Surrogate-model predictions

According to surrogate HSE06 hybrid DFT, a Te–F defect pair (TeO–FO) in baddeleyite-type hafnium dioxide (remark: shallow levels aren't counted) has a (3+/+) charge transition level above the VBM of 1.79 eV.